The (110) face of Bi$_{4}$Pd$_{6}$O$_{19}$ (I23) was studied in ML-DFT-r2SCAN, where its E$_{ad}$ of O using r²SCAN equals 2.2 eV.

The (001) face of CaNb$_{2}$Re$_{2}$Ge$_{14}$ (I4/mmm) was studied in an ML model of the study of adsorption in HSE06+D4 (starting from r2SCAN+rVV10's structures), where its adsorption energy ΔE_H calculated with HSE06+D4 equals -0.3 eV.

Within ML-RPBE, the (211) face of Cu$_{3}$ZrO$_{4}$ (P2$_{1}$/c) is found to have a chlorine adsorption energy calculated with the RPBE functional of -0.7 eV.

Within an ML model of the study of adsorption in HSE06+D4 (starting from r2SCAN's structures), the (001) face of ordered Rb$_{0.5}$Li$_{0.5}$O (P2$_{1}$/m) is found to have an energy of adsorption of OH from the D4-corrected HSE06 hybrid functional of 0.9 eV.

Within ML-RPBE, the (11-23) surface of CuSi3 (R-3m) is found to have a CO adsorption energy (RPBE) of -0.5 eV.

Within ML-RPBE, the (102) face of Hf$_{15}$Nb$_{3}$Ni$_{4}$Rh$_{8}$ (P4/mmm) is found to have an oxygen adsorption energy calculated with the RPBE functional of -2.7 eV.

The (102) face of La$_{2}$YSn$_{2}$ (P4/mbm) was studied in an ML model of the study of adsorption in HSE06 (starting from r2SCAN's structures), where its E$_{ad}$ of N using HSE06 equals -2.6 eV.

Within ML-RPBE, the (0001) face of Pr$_{2}$Ni$_{17}$ (P6$_{3}$/mmc) is found to have an oxygen adsorption energy calculated with the RPBE functional of -0.6 eV.

The (313) face of Pd$_{3}$Pt$_{13}$Cu$_{2}$ (Cmmm) was studied in ML-DFT-r2SCAN, where its energy of adsorption of CO (r²SCAN meta-GGA) equals -2.1 eV.

The (0001) face of LaAuCd (P-62m) was studied in an ML model of the study of adsorption in HSE06 (starting from r2SCAN's structures), where its E$_{ad}$ of C using HSE06 equals 2.8 eV.

The (010) surface of TlSc3O5 (Cmcm) was studied in an ML model of the study of adsorption in HSE06+D4 (starting from r2SCAN's structures), where its adsorption energy ΔE_S calculated with HSE06+D4 equals 0.6 eV.

The (10-1) face of SiNi$_{2}$Pd$_{4}$S$_{3}$ (P2$_{1}$/m) was studied in ML-DFT-r2SCAN, where its E$_{ad}$ of F using r²SCAN equals -0.5 eV.

Within ML-RPBE, the (130) facet of orthorhombic CdSO4 (Cmcm) is found to have a CO adsorption energy (RPBE) of -0.3 eV.

The (11-2) surface of Ba24Nb3Ge9Ir3Rh (P21/c) was studied in ML-DFT-r2SCAN, where its E$_{ad}$ of H using r²SCAN equals -0.8 eV.

The (100) face of MgCoSi$_{2}$ (P2$_{1}$/m) was studied in ML-BEEF-vdW, on RPBE's structures, where its BEEF-vdW hydrogen adsorption energy E$_{ads}$ equals -0.3 eV.

The (102) face of C$_{13}$H$_{10}$BrN$_{3}$O$_{3}$ (P-1) was studied in ML-RPBE, where its hydrogen adsorption energy calculated with the RPBE functional equals 0.3 eV.